Estimates for ideal, clean interfaces

We ran estimated r²SCAN+rVV10 on R-3m Ba3V2O8(01-15) on Fm-3m Li2O(111) and found that its work of separation W$_{sep}$ is 0.58 J m-2.

We ran estimated r²SCAN+rVV10 on Pm-3m PrHg(111) on P63/mmc Ru(0001) and found that its work of separation W$_{sep}$ is 3.13 J m-2.

When I4/mmm MoSi2(101) on Fm-3m Cu(110) is calculated with estimated r²SCAN+rVV10, the work of separation W$_{sep}$ is 3.35 J m-2.

When a Nb$_5$N$_6$(0001) [P6$_3$/mcm]/BaCO$_3$(100) [Pnma] stack is calculated with estimated r²SCAN+rVV10 (remark: this method failed a lab check: work of separation), the work of separation W$_{sep}$ is 1.5 J m-2.